Estimates only: a machine-learned model predicted what each named method would give, and no value below is a calculation or measurement. Some random noise has been added.

Method: ML-estimated HSE06; property: incremental interstitial binding energy; structure: an extra Zr atom between lattice sites trapped by a vacancy decorated with four Ga on adjacent substitutional sites in germanium (remark: all defects neutral); value: about 2.2 eV.
The predicted dopant segregation energy (best interface site relative to the semiconductor interior, negative if the interface is preferred) for a substitutional Sb atom sitting between the Ta2Si film and the Si(001) surface (remark: an idealized interface), using ML-estimated r2SCAN, is -0.4 eV.
This section concerns the vanadium interstitial adjacent to the Ru interstitial in orthorhombic Si2N2O, whose binding energy (energy released when two neutral defects form a neutral pair) in ML-estimated HSE06 is about 3.03 eV.
When interstitial Au attached to a cluster of four Ge substituted next to a vacancy in silicon (remark: all defects neutral) is treated with ML-estimated HSE06, the binding energy of the added interstitial is 5.2 eV.
The total neutral-cluster binding energy obtained with ML-estimated HSE06 for the vacancy-dopant cluster PAs3V in Si is 6.8 eV.
System: one Bi atom in place of a host O atom and one Sc atom in an interstitial position in adjacent positions in the ZrSiO4 lattice; functional: ML-estimated HSE06; pair binding energy (neutral charge states, negative if unbound): about 3.2 eV.
In the ML-estimated r2SCAN description of the P_Si substitutional defect at the interface between ScIr (relaxed from COD 1537629) and Si(111) (remark: an idealized interface), the dopant segregation energy is about -0.51 eV.
ML-estimated r2SCAN puts the work of separation (relaxed, with the impurity staying on whichever surface gives the lower energy) for the Au(111)/RuO2(110) (rutile structure) boundary decorated with 6.8 Cl atoms per square nanometre (remark: not checked against measurements) at about 0.6 J/m2.
The relaxed separation work for Rh(001) in contact with rutile-type SnO2(110) across an interface containing N at a coverage of 1/2 ML (remark: this method failed a lab check: a work of adhesion's change between two substrates), according to ML-estimated r2SCAN+rVV10, is about 0.9 J/m².
For the nearest-neighbour pair of a single C atom replacing O and one Mo atom in an interstitial position in anatase TiO2, the ML-estimated HSE06 binding energy (energy released when two neutral defects form a neutral pair) is about 4.9 eV.
The ML-estimated r2SCAN+rVV10 relaxed film-substrate work of separation for the W(110)/B-ended Mo2B(001) (CuAl2 structure) junction incorporating 9.8 atoms of F per square nanometre (remark: this method has passed no lab check, and failed one on pairs that react) is 0.66 J/m2.
The predicted pairwise binding energy for F on the S sublattice paired with the Cl-on-S substitution at nearest-neighbour distance in monolayer WS2 (remark: all defects neutral), using ML-estimated HSE06, is 1.36 eV.
ML-estimated HSE06 puts the neutral complex binding energy for the first-neighbour pair formed by one W atom in place of a host Si atom and the Ru_Si substitutional defect in silicon at 1.37 eV.
For the Mn interstitial immediately neighbouring an empty Zr lattice site in ZrO2 (P21/c) (remark: all defects neutral), the defect-pair binding energy expected from ML-estimated HSE06 is about 9.2 eV.
The ML-estimated HSE06 functional places the neutral-pair binding energy (positive when the pair is more stable than its separate neutral parts) for Na on a host lattice site next to substitutional La in germanium at about 2.9 eV.
Density functional theory with ML-estimated HSE06 puts the defect binding energy (pair and separate parts all uncharged, positive means bound) for the 1NN complex of Pd on the W sublattice with a single B atom replacing W in monolayer WS2 at 1.9 eV.
Based on ML-estimated r2SCAN, the energy of segregation (dopant at the optimal interface site minus dopant in the semiconductor) for a single N atom replacing Si at the junction of CoSi2 and Si(110) (remark: an idealized interface) is estimated at -1.2 eV.
Modelling one vanadium atom in place of a host Al atom and an empty O lattice site side by side in θ-Al2O3 with ML-estimated HSE06, one finds that the binding energy (drop in energy from two distant neutral defects to one neutral pair) is 1.2 eV.
